# A fitted model's guesses for possibly hypothetical materials (not first-principles results)

Within ML-r2SCAN meta-GGA, Gd2WO6 in No. 15 is found to have a conduction-band effective mass of 7.6 m_e. Pbcn FeAl3Si2(001) on F-43m VFeSb(100) was studied in ML-r2SCAN+rVV10 with HSE06 band edges (remark: this method failed a lab check), where its φBn equals 0.55 eV. Within ML-HSE06 hybrid DFT, Tl2Pd2O7 in No. 227 is found to have a clamped-ion dielectric permittivity ε(∞) of 8.2. Within ML-RPBE, Ba2SmFe4Sn6Rh2(001) in No. 121 is found to have an E_ads(H) from RPBE of -0.06 eV. NaTeO4(100) in No. 65 was studied in an ML model of the study of adsorption in HSE06+D4 (starting from r2SCAN's structures), where its HSE06-D4 Ead of H equals -2.17 eV. Zr5Ge2Te2(010) in No. 64 was studied in ML-RPBE, where its E_ads(O) from RPBE equals -2.22 eV. Within ML-r2SCAN+rVV10, C13H11CsO4 in P-1 is found to have a conduction-band effective mass of 6.8 m_e. Te-As-Si-Se glass (27 at.% As, 25 at.% Si and 20 at.% Se, balance Te) was studied in ML-r2SCAN+rVV10 (remark: a learned potential made the glass), where its E_form equals -0.05 eV per atom. glassy W-Si-B (15 at.% Si and 7 at.% B, balance W) was studied in ML-r2SCAN meta-GGA (remark: a learned potential made the glass; the modulus is about 15% above a fully relaxed glass's), where its Young's modulus equals 237 GPa. Within ML-r2SCAN meta-GGA, Sc2NiBi in No. 8 is found to have a B0 of 76 GPa. Within ML-r2SCAN meta-GGA, the (0001) surface of Nb2Ni3Si in P63/mmc is found to have a γ_surf of 2.46 J/m². NbGaGe in No. 43 was studied in ML-HSE06 hybrid DFT, where its estimated energy band gap equals 0.00 eV. Within ML-r2SCAN+rVV10, GaAlSeS2 in No. 9 is found to have a B0 of 39.8 GPa. Within ML-r2SCAN meta-GGA, KAu3Ba3(111) in No. 59 is found to have a γ_surf of 0.35 J/m². N vacancy in C12H8MnN10 in P-1 was studied in ML-DD-RSH-CAM (remark: further charges may be stable), where its (+/0) defect level above the top of the valence band equals 1.99 eV. Tb5Ga3Fe10Ge5P2 in No. 129 was studied in ML-r2SCAN meta-GGA, where its plasma frequency equals 2.00 eV. Within an ML model of a learned potential, amorphous Sr37Si35Al28 oxide is found to have a mass per unit volume of 3.34 g/cm3. Within ML-r2SCAN meta-GGA, a neutral missing Ge atom (VGe) in TiGeO4 in No. 13 (Ge-rich chemical potentials) is found to have a defect formation enthalpy ΔHf of 10.21 eV. Ni2Si(101) on top of SnO2(101), lattice match 2 was studied in ML-r2SCAN+rVV10 (remark: this method failed a lab check), where its W_sep equals 2.35 J/m². Within an ML model of the study of adsorption in HSE06+D4 (starting from r2SCAN's structures), the (111) surface of Co2Te3O8 in C2/c is found to have an adsorption energy E_ads of H2O calculated using HSE06 with the D4 dispersion correction of -0.88 eV. Within ML-r2SCAN+rVV10, Na4USe5 in I4/m (at 300 K) is found to have a lattice thermal conductivity κl in the absence of isotopic disorder of 1.73 W/m·K. Within ML-r2SCAN+rVV10, C8H8YbNO9 in No. 2 is found to have a conduction-band effective mass of 44 m_e. Within ML-r2SCAN+rVV10, F-43m AlP(111)A on P42/mcm AgTaF6(102) (remark: this method failed a lab check) is found to have a W_sep of 1.50 J/m². Within ML-r2SCAN+rVV10, CuAu(101) in contact with TaN-terminated TaN(10−11) (tungsten carbide structure) (remark: this method failed a lab check) is found to have a W_sep of 2.59 J/m². SiTaON glass (27 at.% Si, 8.1 at.% Ta, 46.8 at.% O and 18.2 at.% N) was studied in ML-r2SCAN meta-GGA (remark: a learned potential made the glass), where its E_form equals -2.29 eV per atom. Within ML-HSE06 hybrid DFT, RbHoS2 in R-3m is found to have a clamped-ion dielectric permittivity ε(∞) of 4.34. SrTi(PS4)2(101) in No. 12 (from the bulk band edges) was studied in ML-HSE06 hybrid DFT, where its ionization potential (IP) equals 6.69 eV. Within an ML model of the study of adsorption in HSE06 (starting from r2SCAN's structures), YRh(110) in No. 221 is found to have an E_ads of OH (HSE06) of -1.72 eV. Within ML-r2SCAN meta-GGA, Al2Si3N6 in No. 8 (temperature: 300 K) is found to have a lattice thermal conductivity κl in the absence of isotopic disorder of 106 W/m·K. A dilute Si impurity in Pd was studied in ML-r2SCAN meta-GGA, where its enthalpy of solution from the pure element equals -1.83 eV. CaAu2Ge in No. 62 was studied in ML-r2SCAN meta-GGA, where its intrinsic resistivity at 300 K equals 57 μΩ cm. tantalum silicon titanium oxide glass (Si/(Ta+Si+Ti) = 0.34, Ti/(Ta+Si+Ti) = 0.15) was studied in ML-r2SCAN meta-GGA (remark: a learned potential made the glass), where its E_form equals -2.92 eV per atom.